Compound  Space group  Case  Method  Workfunction [eV]
SbSe<sub>4</sub>Y<sub>2</sub>  R-3m  (0001)-oriented surface  ML-r2SCAN+rVV10  5.3